Surrogate-model predictions

At the ML-HSE level, the Y-Cu pair (Y_{Ca}–Cu_{i}) in alpha-CaF2 shows a pair binding energy (Y_{Ca}^+ + Cu_{i}^2+ ⇌ (Y_{Ca}–Cu_{i})^3+, isolated defects minus complex) of -0.8 eV.
At the estimated HSE level, the vacancy-Be pair (V_{O}–Be_{i}) in fluorite CeO2 shows a pair binding energy (V_{O}^0 + Be_{i}^2+ ⇌ (V_{O}–Be_{i})^2+, isolated defects minus complex) of 1.16 eV.